Rough figures, taken from calculations and perturbed at random

{"compound": "bixbyite scandia", "system": "(Mg_Sc + Si_Sc) complex", "method": "approximate HSE06 hybrid DFT", "transition level above valence band (0/-2) [eV]": 5.94}
{"compound": "4H-silicon carbide", "system": "point defect C_i", "method": "approximate HSE06 hybrid DFT", "transition level above valence band (0/-1) [eV]": 2.64}
{"compound": "HfO2", "space_group": "Pca21", "system": "Al on Hf's site next to F on O's site", "method": "approximate HSE06 hybrid DFT", "remark": "the host may rearrange around Al_Hf–F_O(+2)", "transition level above valence band (+2/+1) [eV]": -0.01}
{"compound": "wurtzite AlN", "space_group": "P63mc", "system": "C on N's site", "method": "approximate HSE06 hybrid DFT", "transition level above valence band (0/-1) [eV]": 1.85}
{"compound": "zinc blende indium(III) phosphide", "space_group": "No. 216", "system": "(O_P + V_P) complex", "method": "approximate HSE06 hybrid DFT", "remark": "the host may rearrange around O_P–v_P(+2); the host may rearrange around O_P–v_P(0)", "transition level above valence band (+2/0) [eV]": 0.51}
{"compound": "α-Al2O3", "space_group": "R-3c", "system": "La on Al's site next to Y on Al's site", "method": "approximate HSE06 hybrid DFT", "transition level above valence band (+2/+1) [eV]": 0.57}
{"compound": "monoclinic zirconium dioxide", "space_group": "No. 14", "system": "(Cl_O + F_O) complex", "method": "approximate HSE06 hybrid DFT", "transition level above valence band (0/-2) [eV]": 4.55}
{"compound": "wurtzite gallium(III) nitride", "space_group": "No. 186", "system": "(Li_Ga + Zn_Ga) complex", "method": "approximate HSE06 hybrid DFT", "transition level above valence band (-2/-3) [eV]": 1.94}
{"compound": "wurtzite ZnO", "space_group": "P63mc", "system": "S on O's site next to Sn on Zn's site", "method": "approximate HSE06 hybrid DFT", "transition level above valence band (+2/0) [eV]": 2.09}
{"compound": "cubic yttria", "space_group": "No. 206", "system": "(Zr_Y + H_i) complex", "method": "approximate HSE06 hybrid DFT", "transition level above valence band (0/-1) [eV]": 4.78}
{"compound": "HfZrO4 (HZO)", "space_group": "No. 7", "system": "(Ga_Hf + La_Zr) complex, ordered mixed crystal", "method": "approximate HSE06 hybrid DFT", "remark": "some electrons of Ga_Hf–La_Zr(-4) may be the host's own; the host may rearrange around Ga_Hf–La_Zr(-4)", "transition level above valence band (-2/-4) [eV]": 5.39}
{"compound": "diamond cubic Si", "space_group": "Fd-3m", "system": "Au on Si's site next to Te on Si's site", "method": "approximate HSE06 hybrid DFT", "remark": "at or just beyond a band edge in HSE06", "transition level above valence band (+2/+1) [eV]": 0.16}
{"compound": "ZrSiO4 (zirconium orthosilicate)", "space_group": "No. 141", "system": "(Al_Si + La_Zr) complex", "method": "approximate HSE06 hybrid DFT", "remark": "the host may rearrange around Al_Si–La_Zr(+1)", "transition level above valence band (+1/-1) [eV]": 0.8}
{"compound": "beta-silicon nitride", "system": "(C_Si + V_N) complex", "method": "approximate HSE06 hybrid DFT", "remark": "C_Si–v_N can rearrange into a lower defect", "transition level above valence band (+3/+1) [eV]": 0.67}
{"compound": "C", "space_group": "Fd-3m", "system": "S on C's site", "method": "approximate HSE06 hybrid DFT", "transition level above valence band (0/-1) [eV]": 5.54}